# Properties predicted by machine learning for known or invented materials (not first-principles results)

Compound & Symmetry & Method & Result \\
\hline
Cd(0001) in contact with ZnGa$_2$O$_4$(001) & - & ML-r2SCAN+rVV10 & separation between the metal and substrate slabs 2.14 Å \\
MgFeTi(PO$_4$)$_3$ & R3c & ML-r2SCAN+U & F$_{vib}$ including zero-point energy at 1000 K -144 meV per atom \\
Mn$_2$RhSnN & P4/mmm & ML-DFT-r2SCAN & color coordinate L* 76.5 \\
NdCoGe & P4/nmm & ML-DFT-r2SCAN & imaginary part of the interband dielectric function at 1.5 eV 19.2 \\